barium manganese oxide BaMnO2 in C2/c, monoclinic by ML-HSE06 -> predicted VBM–CBM gap 2.84 eV
Cd4AsS3 in P-42m, tetragonal by ML-r2SCAN -> bulk modulus 56 GPa
Mg–Ge–Sr–Y–O–N glass (25.61 at.% Mg, 15.45 at.% Ge, 2.21 at.% Sr, 0.88 at.% Y, 47.47 at.% O and 8.38 at.% N) by ML-HSE06 (remark: a learned potential made the glass) -> predicted band gap Eg including band-tail states 3.85 eV
P2OS2 in P2_1/c, monoclinic by ML-HSE06+D3 -> predicted VBM–CBM gap 2.81 eV
TiAl3/GaAs(001) metal-semiconductor junction by ML-r2SCAN -> interfacial energy σ 0.91 J m⁻²
amorphous Ge19As11Te56Se14 by an ML model of a learned potential -> dens. 5.07 g/cm^3
a-SiO2/a-HfO2 heterostructure with a ternary oxide interlayer of 50 cation% Sn and 50 cation% W at a cation sheet density of 10.9×10¹⁴ cm⁻² by ML-r2SCAN (remark: a learned potential made the glass; this method failed a lab check; the HfO2 is largely crystalline) -> Vth change -0.218 V
lithium yttrium copper selenide LiY2CuSe4 in Pmn2_1, orthorhombic by ML-r2SCAN -> αV/3 at 300 K 12.1 10⁻⁶/K
GaP/InxAl1−xP (x = 0.5625) grown on InP(001) by ML-HSE06 + SOC (remark: this method failed a lab check) -> conduction band step from GaP to In0.5625Al0.4375P 0.35 eV
calcium gallium oxide Ca3Ga2O6 in I4/mmm, tetragonal by ML-HSE06 -> predicted VBM–CBM gap 3.12 eV
intermetallic Mg2Zn in R-3m, rhombohedral by ML-r2SCAN -> electron-phonon resistivity at 300 K 7.8 μΩ-cm
W(110)/monolayer GaSe contact by ML-r²SCAN+rVV10 with HSE06 band edges (remark: this method failed a lab check) -> electron barrier height 1.14 eV